Estimated by a model fitted to DFT

At the ML-predicted r2SCAN+rVV10 level, TbZn(100) on top of Bi(01-12) shows a work of separation of 2.1 J m-2.
According to ML-predicted r2SCAN+rVV10, Cr₃Si(110) on top of Nb₆C₅(110) has a work of separation of 5.8 J m-2.
At the ML-predicted r2SCAN+rVV10 level, hexagonal C(0001) on top of PdHg(111) shows a work of separation of 0.5 J m-2.
At the ML-predicted r2SCAN+rVV10 level, ThP(100) on top of Rb₂Se(110) (remark: this method failed a lab check: work of separation) shows a work of separation of 0.6 J m-2.